Estimates, from a fitted model

# ML-estimated Debye temperature Θ_D [K]; ML-estimated coefficient of thermal conductivity [W/(m K)]; ML-estimated mean atomic volume [Å³ per atom]
Ce3Cd9BP10: 250 2.16 22.4
TlFeC3SO4: 230 2.20 18.23
Ni0.425Mn0.425V2Se4: 260 2.17 18.91
Au3RhSi: 200 21.9 15.76
Rh1.08Ge0.85Si0.15: 340 9.9 14.49
LuGe2Pd2: 250 22.1 17.53
FeHCO3: 410 2.71 10.74
Re5SiB2: 380 16.3 11.94
Ba2Mg2Si2Ni2Ge: 290 4.84 22.2
Ca0.91Sr0.09Co1.91As2: 270 14.6 16.75
Ba6Co(CN2)2N3: 230 1.26 20.4
CrInRuRh3: 330 17.0 14.52
Hf0.76La0.24: 190 11.4 25.5
AlNiTi2: 450 17.7 15.03
CsPt4P12: 360 10.1 17.98
Li6RuSb2: 320 3.18 17.02
NbFeNiSn: 260 7.7 14.59
Ce2InSn2: 200 2.63 28.5
GaCoAg2 (space group Fm-3m): 270 38.8 14.85
ZrNbTa (space group Im-3m): 200 17.3 19.91
Zn2Dy: 280 19.8 20.2
Mo0.99Zr0.01B2 (space group P6/mmm): 760 72 8.41
ZrV6Si6: 650 10.1 13.76
SrAu2S2: 150 1.18 24.1
La2Ru5Ga4: 260 8.0 17.83
CsAs6Pt4: 240 2.84 21.0
As2CaOV2: 320 3.92 16.18
YMgPd (space group P-62m): 230 14.6 21.6
ZnIrP3: 420 6.9 15.87
In2Sb: 130 25.6 27.0
GeNiCo0.25: 370 20.2 12.82
Mn2InRh: 300 10.4 15.79